# A fitted model's guesses for materials that may not exist

Calculations on the Al0.0625Ga0.9375As0.1875Sb0.8125/AlP heterojunction on a (001) GaAs substrate with ML-HSE06 with spin–orbit coupling (remark: this method failed a lab check) yield a conduction-band edge of the second layer above that of the first layer of -0.49 eV.
With ML-HSE06 with spin–orbit coupling, we obtain for InP/Si0.125Ge0.875 on In0.4375Al0.5625P(110) (remark: this method failed a lab check) a conduction-band edge of the second layer above that of the first layer of 0.07 eV.
Calculations on the GaAs/AlGaP (93.75% Al) heterojunction on a (001) ZnSe substrate with ML-HSE06 with spin–orbit coupling (remark: this method failed a lab check) yield a conduction-band edge of the second layer above that of the first layer of -0.30 eV.
Calculations on the CdMgSe (25% Cd)/InGaAs (68.75% In) heterojunction on a (001) ZnTe substrate with ML-HSE06 with spin–orbit coupling (remark: this method failed a lab check) yield a conduction-band edge of the second layer above that of the first layer of -0.99 eV.
Calculations on the In0.25Ga0.75As0.6875Sb0.3125/GaAsSb (12.5% Sb) heterojunction on a (001) InAs substrate with ML-HSE06 with spin–orbit coupling (remark: this method failed a lab check) yield a conduction-band edge of the second layer above that of the first layer of -0.04 eV.
Calculations on the ZnSTe (50% Te)/Si heterojunction on a (001) Si0.25Ge0.75 substrate with ML-HSE06 with spin–orbit coupling (remark: this method failed a lab check) yield a conduction-band edge of the second layer above that of the first layer of -0.88 eV.
With ML-HSE06 with spin–orbit coupling, we obtain for the CdSSe (62.5% Se)/InGaSb (6.25% In) heterojunction on a (001) Al0.8125Ga0.1875Sb substrate (remark: this method failed a lab check) a conduction-band edge of the second layer above that of the first layer of 0.50 eV.
Calculations on In0.1875Al0.8125N/In0.125Al0.875N on GaN(0001) with ML-HSE06 with spin–orbit coupling (remark: this method failed a lab check) yield a conduction-band edge of the second layer above that of the first layer of 0.32 eV.
Calculations on the Cd0.9375Mg0.0625S0.875Te0.125/Zn0.1875Cd0.8125S0.375Se0.625 heterojunction on a (001) ZnS0.125Te0.875 substrate with ML-HSE06 with spin–orbit coupling (remark: this method failed a lab check) yield a conduction-band edge of the second layer above that of the first layer of -0.05 eV.
With ML-HSE06 with spin–orbit coupling, we obtain for the Hg0.125Zn0.4375Cd0.4375S0.4375Te0.5625/ZnTe heterojunction on a (001) GaAs0.6875Sb0.3125 substrate (remark: this method failed a lab check) a conduction-band edge of the second layer above that of the first layer of 1.00 eV.
With ML-HSE06 with spin–orbit coupling, we obtain for In0.6875Ga0.3125As/Al0.625Ga0.375As0.8125Sb0.1875 on AlAs0.125Sb0.875(110) (remark: this method failed a lab check) a conduction-band edge of the second layer above that of the first layer of 0.73 eV.
With ML-HSE06 with spin–orbit coupling, we obtain for the GaAsP (12.5% P)/InP heterojunction on a (001) GaAs substrate (remark: this method failed a lab check) a conduction-band edge of the second layer above that of the first layer of -0.21 eV.
With ML-HSE06 with spin–orbit coupling, we obtain for the Al0.9375Ga0.0625P0.25Sb0.75/InP heterojunction on a (001) GaSb substrate (remark: this method failed a lab check) a conduction-band edge of the second layer above that of the first layer of -0.62 eV.
With ML-HSE06 with spin–orbit coupling, we obtain for In0.25Ga0.75As/In0.0625Al0.625Ga0.3125As on GaAs(001) (remark: this method failed a lab check) a conduction-band edge of the second layer above that of the first layer of 0.54 eV.
Calculations on the AlAsSb (93.75% Sb)/InAlAs (81.25% In) heterojunction on a (001) CdTe substrate with ML-HSE06 with spin–orbit coupling (remark: this method failed a lab check) yield a conduction-band edge of the second layer above that of the first layer of -1.18 eV.
With ML-HSE06 with spin–orbit coupling, we obtain for the InGaAs (18.75% In)/AlGaAs (6.25% Al) heterojunction on a (001) GaP substrate (remark: this method failed a lab check) a conduction-band edge of the second layer above that of the first layer of 0.22 eV.